Estimates for ideal, clean interfaces

estimated r²SCAN+rVV10 run on Zr(0001) coating on HfSi2(111) (remark: this method has passed no lab check, and failed one on pairs that react) finished: work of separation W_sep = 3.77 J m⁻²
estimated r²SCAN+rVV10 run on P4/mmm FePt(101) on R-3m CsICl2(10-11) (remark: this method failed a lab check: work of separation) finished: work of separation W_sep = 1.42 J m⁻²
estimated r²SCAN+rVV10 run on rhombohedral KSmS2(10-14) covered by rhombohedral KLaO2(10-14) finished: work of separation W_sep = 0.58 J m⁻²
estimated r²SCAN+rVV10 run on tetragonal NbTe4(100) covered by rhombohedral Ni3S2(01-12) finished: work of separation W_sep = 1.28 J m⁻²